Within ML-r²SCAN, Ba2GeSn3Zn4 in I41/amd is found to have a reflectance (dip in reflectance) of 50.8 %. Within ML-r²SCAN, Mg2SiZn2 in Ibam is found to have a reflectance (dip in reflectance) of 59.0 %. Within ML-r²SCAN, Al7Co4NbSc5Ta in P4/mmm is found to have a reflectance (dip in reflectance) of 49.9 %. Al4CaRh5 in P4/mmm was studied in ML-r²SCAN, where its reflectance (dip in reflectance) equals 43.5 %. LuTi3Bi4 in Fmmm was studied in ML-r²SCAN+rVV10, where its reflectance (dip in reflectance) equals 46.2 %. Within ML-r²SCAN, CrMgSr in I4/mmm is found to have a reflectance (dip in reflectance) of 49.8 %. Within ML-r²SCAN, AgCa2Pt6Ru3Zn3 in P-4m2 is found to have a reflectance (dip in reflectance) of 56.2 %. Mg3AuAl3Si2 in P-62m was studied in ML-r²SCAN, where its reflectance (dip in reflectance) equals 56.3 %. Mg2Ti3Ga9Co3 in P6/mmm was studied in ML-r²SCAN, where its reflectance (dip in reflectance) equals 50.2 %. Within ML-r²SCAN+rVV10, K7Se3Ta16Te28 in R-3 is found to have a reflectance (dip in reflectance) of 30.8 %. Within ML-r²SCAN, CuSb2Zr in Pmmn is found to have a reflectance (dip in reflectance) of 47.2 %. Within ML-r²SCAN, YTi2Co2 in I4/mmm is found to have a reflectance (dip in reflectance) of 49.0 %. Within ML-r²SCAN, Au3C4Hf2 in P63/mmc is found to have a reflectance (dip in reflectance) of 33.4 %. Within ML-r²SCAN, Hf2PdSb3 in P-4m2 is found to have a reflectance (dip in reflectance) of 40.8 %. Within ML-r²SCAN, La3CI2 in P-3m1 is found to have a reflectance (dip in reflectance) of 17.6 %. CrGe7Th3 in P4/mmm was studied in ML-r²SCAN, where its reflectance (dip in reflectance) equals 52.2 %. Al2In3Pd6Pt4Zn3 in Cm was studied in ML-r²SCAN, where its reflectance (dip in reflectance) equals 46.1 %. Te5Y6Zn in C2/m was studied in ML-r²SCAN+rVV10, where its reflectance (dip in reflectance) equals 23.2 %. Within ML-r²SCAN, Ba2GaCuNi2 in Pnma is found to have a reflectance (dip in reflectance) of 45.7 %. CoNi4Sb3Sr2 in P-4m2 was studied in ML-r²SCAN, where its reflectance (dip in reflectance) equals 32.2 %. Within ML-r²SCAN, As2SbSc3 in C2/m is found to have a reflectance (dip in reflectance) of 40.6 %. Ag2S3Sb in Immm was studied in ML-r²SCAN, where its reflectance (dip in reflectance) equals 31.7 %. Within ML-r²SCAN, Pd3Zn2 in Cmcm is found to have a reflectance (dip in reflectance) of 50.0 %. Within ML-r²SCAN, CaZn4 in I4/mmm is found to have a reflectance (dip in reflectance) of 63.6 %. CaCu7NiSi4 in P-6m2 was studied in ML-r²SCAN, where its reflectance (dip in reflectance) equals 47.4 %. Within ML-r²SCAN, Au4Ir4Sr3 in I-43m is found to have a reflectance (dip in reflectance) of 46.8 %. MnNi4Sc3 in P4/mmm was studied in ML-r²SCAN, where its reflectance (dip in reflectance) equals 37.2 %. Ni4SiTm2Zn in P-3m1 was studied in ML-r²SCAN, where its reflectance (dip in reflectance) equals 43.6 %. AuCGa2GeLa3 in R-3c was studied in ML-r²SCAN, where its reflectance (dip in reflectance) equals 43.5 %. BBa3N2 in Immm was studied in ML-r²SCAN, where its reflectance (dip in reflectance) equals 14.8 %. Within ML-r²SCAN, V5Nb in Cmmm is found to have a reflectance (dip in reflectance) of 50.5 %. CaCu2Mg4 in P42/mnm was studied in ML-r²SCAN, where its reflectance (dip in reflectance) equals 73.2 %.